The (013) face of GaZn$_{5}$Pt$_{6}$ (space group Immm) was studied in ML-DFT-r2SCAN, where its surface energy equals 1.54 J m⁻². Within ML-r2SCAN+rVV10, the ruthenium diselenide (100) (Pa-3)/germanium (111) (Fd-3m) interface (remark: this method failed a lab check) is found to have an interface separation energy of 1.61 J m⁻². Within ML-r2SCAN+rVV10, amorphous Sn60Ga17Si12Al11 oxide (remark: a learned potential made the glass) is found to have a Young's modulus of 122 GPa. Mo$_{9}$Si$_{5}$ (space group R-3c) was studied in ML-DFT-r2SCAN, where its K$_{0}$ equals 251 GPa. Within ML-r2SCAN+rVV10 with HSE06 band edges, an YNi$_{2}$ (111) (Fd-3m)/bismuth dioxide (100) (C2/c) Schottky contact (remark: this method failed a lab check) is found to have a Schottky barrier height for electrons of 0.23 eV. The (110) face of AlGa$_{2}$Ge (space group Fm-3m) was studied in ML-RPBE, where its RPBE ΔE$_{ads}$(*S) equals -0.98 eV. Ga$_{2}$ScN$_{3}$ (space group P1) was studied in ML-DFT-r2SCAN, where its ε(0) equals 12.0. C4H8ClNO2S (space group P21/c) was studied in ML-r2SCAN+rVV10, where its ΔE$_{f}$ equals -0.38 eV per atom. Within ML-r2SCAN with HSE06 band edges, v$_\text{Ge}$ in Cd$_{2}$GeSiAs$_{4}$ (space group I-4) (remark: further charges may be stable) is found to have a transition level ε(1+/0) measured from the VBM of 0.40 eV. Within an ML model of the study of a defect (r2SCAN, against HSE06's band edges), H$_\text{i}$ in indium(III) phosphide (InP) (space group F-43m) (remark: further charges may be stable) is found to have an E$_{form}$ (mid-gap Fermi level, growth conditions favoring the defect) of 1.55 eV. Within ML-r2SCAN+rVV10, Ge3H7O2N (space group P-1) is found to have an effective mass of electrons of 0.94 m0. Within ML-r2SCAN+rVV10, Sc$_{5}$Te$_{4}$ (space group I4/m) is found to have a ΔE$_{f}$ of -1.15 eV per atom.